Estimates for ideal, clean interfaces

Task: estimate the ML-predicted r2SCAN+rVV10 result for Pm-3m YMg(100) on Fddd TiSi2(111).
Answer: work of separation W_sep 3.1 J m-2